ML-r2SCAN+rVV10 gives tetragonal Ca2Ga2S5 [I-42d] (absolute temperature 300 K) a four phonon percent of heat carrying phonons scattering of 12.9.

ML-r2SCAN meta-GGA gives triclinic BaAu6Ge4 [P1] an interband ε2 (3 eV) of 12.1.

ML-r2SCAN+U shifted to the HSE06 gap predicts that tetragonal Ba2CrPaO6 [I4/m] has an onset of direct absorption at 1 per μm of 4.90 eV.

ML-r2SCAN meta-GGA gives tetragonal Y2ZnNiIr [I41/amd] a mean interband ε2 from 800 to 2500 nm of 37.0.